Neural-network predictions for real and hypothetical materials (not simulated directly).

Calculations on Os3As2S4 (P21/c) with ML-r²SCAN yield an electronic permittivity by r2SCAN of 16.1.
Calculations on SrScAlTiO6 (R3) with ML-r²SCAN yield an electronic permittivity of 4.35.
With ML-HSE06, we obtain for ordered Cs0.5Rb0.5BiS2 (P4/mmm) an electronic permittivity of 7.37.
Calculations on A-site-ordered perovskite EuCu3Fe4O12 with ML-HSE06 yield an electronic permittivity of 7.84.